Properties predicted by machine learning for possibly hypothetical materials:

crystal, symmetry, case, theory, remark, result
NaScSe2, R-3m, -, ML-r2SCAN+rVV10, -, hole effective mass m_h* 0.61 m0
orthorhombic cesium yttrium zinc sulfide CsYZnS3, #63, "interstitial sulfur (S_{i}), in the growth that favours it most", ML-r2SCAN+rVV10 with HSE06 band edges, further charges may be stable, defect formation energy with E_F halfway between the VBM and CBM 1.23 eV